Machine-learning estimates:

Calculations on antimony interstitial migration in ordered In$_{0.125}$Al$_{0.875}$Sb (F$\bar{4}$3m, cubic) (path: the easiest) with ML-HSE06 on a learned potential's paths yield a migration energy of 0.62 eV.

With ML-r2SCAN on a learned potential's paths, we obtain for B migration by the vacancy mechanism in Mo2PdB2 (Immm) (path: the easiest) a migration energy of 1.94 eV.

Calculations on Bi migration by the vacancy mechanism in Na3Bi2ScS6 (C2/m) (charge: 1, path: the easiest) with ML-HSE06 on a learned potential's paths yield a migration energy of 1.63 eV.

Calculations on strontium diffusion via vacancies in SrCu$_{2}$O$_{3}$ (Cmmm, orthorhombic) (ion charge: 2, path: the easiest) with ML-HSE06 on a learned potential's paths yield a migration energy of 2.54 eV.

With ML-r2SCAN on a learned potential's paths, we obtain for nitrogen interstitial migration in Sc$_{3}$CuN (Pm$\bar{3}$m, cubic) (path: the easiest) a migration energy of 1.67 eV.

Calculations on germanium diffusion via vacancies in CaAlGe$_{2}$ (P$\bar{3}$m1, trigonal) (path: the easiest) with ML-r2SCAN on a learned potential's paths yield a migration energy of 0.85 eV.

With ML-HSE06 on a learned potential's paths, we obtain for beryllium interstitial migration in BeZn$_{3}$Se$_{4}$ (P$\bar{4}$3m, cubic) (ion charge: 2, path: the easiest) a migration energy of 0.80 eV.

Calculations on Zr migration by the interstitial mechanism in Li16HfZr3O16 (Amm2) (charge: 2, path: the easiest) with ML-HSE06 on a learned potential's paths yield a migration energy of 1.92 eV.